## TaNb5Sb2 in P-4m2
ML-DFT-PBEsol results
predicted bandgap energy: 0.0 eV

## C14H10O8 in P2/m
ML-GW (G0W0 from r2SCAN) results
predicted bandgap energy: 4.9 eV